# Approximate values from a learned model for materials that may not exist

| Formula | Symmetry | System | Method | Remark | Result |
|---|---|---|---|---|---|
| Ru(0001)–1L-SnSe2 interface | - | - | ML-r²SCAN+rVV10 with HSE06 band edges | this method failed a lab check | electron barrier 0.3 eV |
| orthorhombic NaRaH3 | #70 | - | ML-r²SCAN | - | hole mass 1.0 m_e |
| BaTbAgTe3 | Cmcm | - | ML-r²SCAN+rVV10 | - | hole mass 0.4 m_e |
| NbCu15As7 | I4/m | - | ML-r²SCAN | - | bulk modulus 104 GPa |
| amorphous Si48Sb26Te26 | - | - | ML-r²SCAN with HSE06's shift | a learned potential made the glass; this method failed a lab check | predicted Tauc gap 0.6 eV |
| trigonal Ag6S(0001) | #163 | - | ML-r²SCAN | - | surface energy 0.7 J/m² |
| trigonal YSiBO5 | #152 | - | ML-r²SCAN | - | predicted band gap 5.9 eV |
| Ta2Se–1L-MoSSe (Se side down) interface | - | - | ML-r²SCAN+rVV10 with HSE06 band edges | this method failed a lab check | electron barrier 0.4 eV |
| amorphous hafnium zirconium strontium magnesium oxide (Hf0.45Zr0.23Sr0.17Mg0.15O1.68) | - | - | ML-r²SCAN with HSE06's shift | a learned potential made the glass; this method failed a lab check | predicted Tauc gap 5.4 eV |
| Cs2Rb7Li7Te3O7 | Fmmm | - | ML-r²SCAN+rVV10 | - | electron effective mass 0.7 electron masses |
| amorphous Si96Ta4 oxide | - | - | ML-HSE06 | a learned potential made the glass | predicted gap with tail states 6.2 eV |
| cubic CaCu2Sn2Pb4 | #200 | - | ML-r²SCAN | - | plasma frequency 3.7 eV |
| La3Ni2In3 | C2/m | (001) surface | ML-r²SCAN | - | work function 3.3 eV |
| InAsP (P content 93.75%)/Ge interface, pseudomorphic on GaSb(001) | - | - | ML-HSE06 + spin-orbit coupling | this method failed a lab check | hole barrier from the first layer into the second -0.9 eV |
| rhombohedral CaLaHf4C2N4(10-14) | #166 | - | ML-r²SCAN | - | work function 2.3 eV |
| orthorhombic CoTiTa2O8 | #65 | - | ML-r²SCAN+U | without LO-TO splitting | highest zone-center phonon 864 cm⁻¹ |
| trigonal Li2ThAs2 | #164 | - | ML-HSE06 | - | predicted band gap 1.6 eV |
| trigonal SrSb2O6 (strontium metaantimonate) | #162 | - | ML-r²SCAN | - | electronic permittivity 3.2 |
| Sr4As2O(001) covered by MoSi2(001) | - | - | ML-r²SCAN+rVV10 with HSE06 band edges | this method failed a lab check | electron barrier 0.6 eV |
| trigonal SrSnGe3 | #156 | - | ML-r²SCAN+rVV10 | - | formation energy -0.3 eV per atom |
| orthorhombic Ho2Os(101) | #62 | - | ML-r²SCAN | - | surface energy 1.2 J/m² |
| rhombohedral CaIrInSn | #160 | - | ML-optB86b-vdW | - | predicted band gap 0.0 eV |
| amorphous aluminum silicon yttrium oxide (Al0.44Si0.39Y0.17O1.695) | - | - | ML-r²SCAN | a learned potential made the glass | predicted gap with tail states 4.5 eV |
| GeSe(100)/TaON(100) interface | - | - | ML-r²SCAN+rVV10 with HSE06 band edges | - | valence offset (film less substrate) 2.5 eV |